The (001) surface of La6Rh3Au in Amm2, No. 38 was studied in ML-r²SCAN, where its surface energy σ equals 0.67 J/m².

Within ML-r2SCAN+rVV10, Ag2HgSiTe2S2 in C2, No. 5 is found to have an electron band mass of 0.162 m_0.